At the ML-r2SCAN level, Sc8RhCu2 (space group C2/m) shows a degree of spin polarization of the current of 25 %.

At the ML-r2SCAN level, ScPdCo2Sb2 (space group P21/c) shows a cohesive energy per atom of 4.22 eV per atom.

At the ML-r2SCAN level, monoclinic Zn3Pt4In2 (space group C2/m) shows an imaginary part of the dielectric constant due to interband transitions at 2 eV of 11.5.

According to ML-r²SCAN+rVV10 and r²SCAN, Sn3O2(SO3) (space group Cmc21) has a maximum e_31,f of a clamped film of 0.78 C m⁻².

At the ML-r²SCAN+rVV10 level, orthorhombic Cd6Hg11Te6Pd3Cl34 (space group Amm2) shows a C13 of 18 GPa.

According to ML-r²SCAN+rVV10 and r²SCAN, orthorhombic Ba2YTlSe5 (space group Cmc21) has a hole polaron binding energy of 41 meV.

According to ML-r²SCAN+rVV10 shifted to the HSE06 gap, SrBr4C2O6 (space group P-1) has a Δn (long-wavelength limit) of 0.38.

At the ML-r2SCAN level, cubic Co2Ni3Pt3 (space group Im-3m) shows a maximum local magnetic moment of 2.23 μ_B.

According to ML-HSE06 with spin–orbit coupling, GaAs/InAs0.5P0.5 on In0.475Al0.525As(001) has a predicted band gap of GaAs of 0.71 eV.

According to ML-r2SCAN, tetragonal RuRhPdPt (space group P4mm) has a C66 of 100.7 GPa.

At the ML-r²SCAN+rVV10 level, tetragonal Bi2O2Se (112)/columbite-type CaNb2O6 (100) shows an interfacial dipole shift of 2.25 eV.

At the ML-r2SCAN level, orthorhombic Sb3Te4AsCl4 (space group P212121) shows an electronic band gap at the r2SCAN level without SOC of 1.09 eV.

According to ML-r²SCAN+rVV10 and r²SCAN, hexagonal dicesium disulfide (space group P-62m) has a magnitude of d_h of 0.13 pC/N.

At the ML-HSE06 level, tetragonal LiSr2C3H (space group P4/mbm) shows an optical reflectivity at photon energies below E_g of 0.164.

According to ML-r²SCAN+U and HSE06, orthorhombic CrInCoF8 (space group Immm) has a refractive index anisotropy (Δn) of 0.017.

At the ML-r2SCAN level, orthorhombic SrIr2Al3 (space group Cmcm) shows a Poisson ratio (ν) of 0.295.

According to ML-r2SCAN, orthorhombic Eu18Ti5Pt10O3 (space group Pmn21) has a ρλ product along the least favorable axis of 98 ×10⁻¹⁶ Ω m².

At the ML-r²SCAN+rVV10 level, AuAs5S4 (space group I4/mmm) shows a resistivity–mean free path product along the best axis of 13.6 ×10⁻¹⁶ Ω m².

According to ML-r²SCAN+rVV10 with HSE06 band edges, P4/mmm NbRu(111) on P63/mmc MoTe2(0001) (remark: this method failed a lab check) has a p-type Schottky barrier of 0.78 eV.

At the ML-r2SCAN level, tetragonal Sc2Ru3AgSi4 (space group P-4m2) shows a plasmonic quality factor −ε_1/ε_2 at 633 nm of 0.06.

According to ML-r²SCAN+U, LaSmGd2Ni2TiO10 (space group P21) (remark: 4f moments left out) has a maximum local magnetic moment of 7.0 μ_B.

At the ML-r2SCAN level, monoclinic BaPt2Ge2 (space group P21/m) shows an imaginary part of the dielectric constant due to interband transitions at 1.5 eV of 23.5.

At the ML-r²SCAN+rVV10 level, monoclinic ZrTeSe2 (space group P21/m) shows a DOS at the Fermi level (SOC included) of 0.0389 per eV per atom.

At the ML-r2SCAN level, monoclinic Ba2Cu4Ag5 (space group C2/m) shows a daylight transmittance of a 10 nm film of 38.8 %.

At the ML-r²SCAN+rVV10 level, monoclinic MnCu4Te4 (space group P21/c) shows a DOS(E_F) of 0.341 per eV per atom.

At the ML-r2SCAN level, monoclinic Cu3Ta22S36 (space group Cm) shows a maximum spin moment within an atomic sphere of 0.31 μ_B.

At the ML-r2SCAN level, ScRhIrGe2 (space group I-4m2) shows a formation energy per atom including spin-orbit coupling of -0.72 eV per atom.

According to ML-r²SCAN+rVV10, monoclinic Be2B2O5 (space group Cc) has a density ρ of 3.16 g/cm3.

According to ML-r2SCAN, rhombohedral CsSbO3 (space group R-3) has a C44 of 11.4 GPa.

According to ML-r²SCAN+rVV10, hexagonal Sc5Ge3 (10-10)/cubic Pd3Sn (110) has a shortest nearest-neighbor distance across the interface of 2.44 Å.

According to ML-r²SCAN+U, Cd2MnHfO6 (space group R3) has a B/G of 2.32.

At the ML-r2SCAN level, orthorhombic Ti6Nb3Sn2Ru3Rh2 (space group Amm2) shows an imaginary part of the dielectric constant due to interband transitions at 1.25 eV of 40.6.